Estimates for ideal, clean interfaces

P-6m2 ZrTe(10-11) on I222 Ag2BaSnS4(100) / ML-predicted r2SCAN+rVV10 (remark: this method failed a lab check: work of separation) / interface separation energy 1.63 J/m2
hexagonal ruthenium (10$\bar{1}$0) on tetragonal scandium vanadate (101) / ML-predicted r2SCAN+rVV10 (remark: this method failed a lab check: work of separation) / interface separation energy 1.61 J/m2
hexagonal actinium chloride (10$\bar{1}$0) on rhombohedral RbLaSe$_{2}$ (0001) / ML-predicted r2SCAN+rVV10 / interface separation energy 0.23 J/m2
orthorhombic dicobalt silicide (100) on hexagonal InGaO$_{3}$ (0001) / ML-predicted r2SCAN+rVV10 (remark: this method failed a lab check: work of separation) / interface separation energy 1.61 J/m2
P63/mmc MnSb(10-11) on Immm Sr2PdO3(001) / ML-predicted r2SCAN+rVV10 (remark: this method failed a lab check: work of separation) / interface separation energy 1.04 J/m2
cubic cesium fluoride (110) on orthorhombic strontium zinc oxide (001) / ML-predicted r2SCAN+rVV10 / interface separation energy 1.07 J/m2
hexagonal Al$_{5}$C$_{3}$N (0001) on cubic gallium antimonide (111)A / ML-predicted r2SCAN+rVV10 / interface separation energy 0.48 J/m2
P-3m1 Ta2C(01-11) on C2/m Ga2O3(100) / ML-predicted r2SCAN+rVV10 (remark: this method failed a lab check: work of separation) / interface separation energy 1.95 J/m2